Learned estimates of DFT results for possibly hypothetical materials

Formula  Symmetry  Method  Largest piezoelectric energy harvesting (PEH) figure of merit [GPa]
Er3CuSiS7  I-4m2  ML-DFT (r2SCAN)  12.78
RaSi2S5  No. 122  ML-r2SCAN and PBEsol+U  0.60
Rh4MnOSe6  No. 186  ML-r2SCAN and PBEsol+U  0.76
CuZn2InS4  No. 121  ML-DFT (r2SCAN)  0.55
NaLiMgTe2  P3m1  ML-r2SCAN+rVV10 and PBEsol+U  0.59
CaMnTc2O6  No. 105  ML-r2SCAN+U and HSE06  1.97
K12B8Ir4O19  No. 81  ML-DFT (r2SCAN)  0.34
CuPSe  No. 29  ML-DFT (r2SCAN)  0.38
KYSiS4  No. 4  ML-DFT (r2SCAN)  0.40
Y3SnSb3Au2S11  No. 161  ML-DFT (r2SCAN)  1.00
Sr3Fe3NbGe2O14  P321  ML-r2SCAN+U and HSE06  3.78
Li2Ga2Sn21Ge4  No. 43  ML-DFT (r2SCAN)  0.26
Ba2YScTe5  No. 1  ML-r2SCAN+rVV10 and r2SCAN  0.45
K2CaP4O12  I-4  ML-DFT (r2SCAN)  1.60
MnInHoSe4  No. 82  ML-r2SCAN+rVV10 and HSE06  0.69
ZnAlOAs  Pca21  ML-DFT (r2SCAN)  3.08
SrCaYBiO6  Pc  ML-DFT (r2SCAN)  0.56
AlAsSe4  I-4  ML-DFT (r2SCAN)  0.28
TlYMo3O8  No. 156  ML-r2SCAN+U and HSE06  0.96
copper cadmium germanium sulfide  No. 31  ML-DFT (r2SCAN)  1.05
Mg2MnCrSe2O12  No. 4  ML-r2SCAN+U and HSE06  0.98
B4SbAs3  No. 215  ML-r2SCAN+rVV10 and r2SCAN  0.38
NaAlPo2  No. 122  ML-DFT (r2SCAN)  2.64
Na2NiGeO4  P4322  ML-r2SCAN+U and HSE06  0.11